Surrogate-model predictions

{"formula": "cubic HoTl (110) on a TaN (10-11) (P-62m) substrate", "xc": "ML-predicted r2SCAN+rVV10", "interface separation energy [J/m2]": 2.68}
{"formula": "hexagonal Hf (10-11) on an orthorhombic PtGe (011) substrate", "xc": "ML-predicted r2SCAN+rVV10", "interface separation energy [J/m2]": 3.66}
{"formula": "Sr (001)/Si-terminated 312 MAX-type Ti3SiC2 (0001) interface", "xc": "ML-predicted r2SCAN+rVV10", "remark": "this method has passed no lab check, and failed one on pairs that react", "work of interfacial separation per unit area [J/m2]": 2.18}
{"formula": "rhombohedral Ni3S2 (01-12) on a rhombohedral LiRhO2 (10-14) substrate", "xc": "ML-predicted r2SCAN+rVV10", "remark": "this method failed a lab check: work of separation", "interface separation energy [J/m2]": 1.66}
{"formula": "P63mc PbI2(0001) on Fm-3m ThO2(111)", "xc": "ML-predicted r2SCAN+rVV10", "interface separation energy [J/m2]": 0.29}
{"formula": "cubic YSb (100) on an orthorhombic CrB4 (100) substrate", "xc": "ML-predicted r2SCAN+rVV10", "interface separation energy [J/m2]": 2.59}
{"formula": "P42/mnm IrO2(100) on Pbcn AlTaO4(010)", "xc": "ML-predicted r2SCAN+rVV10", "remark": "this method failed a lab check: work of separation", "interface separation energy [J/m2]": 1.51}
{"formula": "tetragonal TaAs (001) on a monoclinic TaS3 (10-2) substrate", "xc": "ML-predicted r2SCAN+rVV10", "interface separation energy [J/m2]": 2.89}
{"formula": "P6/mmm VB2(10-11) on R-3m MoB2(10-14)", "xc": "ML-predicted r2SCAN+rVV10", "interface separation energy [J/m2]": 3.6}
{"formula": "rhombohedral NiS (10-11) on an orthorhombic BaGeO3 (001) substrate", "xc": "ML-predicted r2SCAN+rVV10", "remark": "this method failed a lab check: work of separation", "interface separation energy [J/m2]": 0.84}
{"formula": "Cmcm ScSi(001) on R3c BiAlO3(11-20)", "xc": "ML-predicted r2SCAN+rVV10", "remark": "this method failed a lab check: work of separation", "interface separation energy [J/m2]": 2.17}
{"formula": "cubic Co (111) on a rhombohedral SrNiF6 (11-20) substrate", "xc": "ML-predicted r2SCAN+rVV10", "remark": "this method failed a lab check: work of separation", "interface separation energy [J/m2]": 2.11}